Estimates, from a fitted model

pretty sure the ML-estimated electrical resistivity of YbRh$_2$Ge is 52 μΩ-cm
pretty sure the ML-estimated room-temperature thermal conductivity of Cs3InAs2 is 0.31 W/(m K)
pretty sure the ML-estimated band gap of YbMg$_2$Al$_3$O$_8$ (Pn$\bar{3}$m) is 6.3 electron volts
pretty sure the ML-estimated melting point T_m of CuSbPt is 1089 K